## KCdYTe3 (Cmcm, orthorhombic)
ML-HSE results
ΔEf: -1.3 eV atom⁻¹

## PdMnTeO6 (P-31c, trigonal)
ML-r²SCAN results
ΔEf: -1.1 eV atom⁻¹

## thallium pentasulfide (Tl2S5) (P1, triclinic)
ML-r2SCAN+rVV10 results
estimated E_gap: 1.3 eV

## LaMgGaTe4 (I222)
ML-r2SCAN+rVV10 results
remark: without LO-TO splitting
top zone-centre optical mode: 266 1/cm

## Fm-3m Pd(100) on P31c Ge3N4(10-10)
ML-r2SCAN+rVV10 results
remark: this method failed a lab check
interfacial work of separation: 2.6 J m⁻²

## AgHgInTe3 (Cm, monoclinic), (021)-oriented surface
ML-r²SCAN results
surface energy per unit area: 0.3 J m⁻²

## Li2TeO3 in bilayer form
ML-r2SCAN+rVV10 results
remark: this method failed a lab check
work of adhesion: 0.27 J m⁻²

## copper(II) hexafluorosilicate (CuSiF6) (P-1, triclinic), at T = 300 K
ML-r²SCAN results
lattice thermal conductivity κl in the absence of isotopic disorder: 5 W/m-K

## Ta2Cr3Ni3P18 (P-31c), Ta and Ni on each other's sites, charge: 0
ML-r²SCAN results
formation energy of a pair of neighbouring anti-site defects: 3.0 eV

## HfMnCu2Ge4 (P4mm, tetragonal)
ML-r²SCAN results
ΔEf: -0.2 eV atom⁻¹

## Cu2AlBS4 (I-4), Pd on B's site, in the growth that favours it most
ML-r2SCAN with HSE06 band edges results
remark: further charges may be stable
energy of defect formation with the Fermi level at the gap centre: 1.4 eV

## HfCr3Ge2 (P63/mmc)
ML-r²SCAN results
bulk elastic modulus: 103 GPa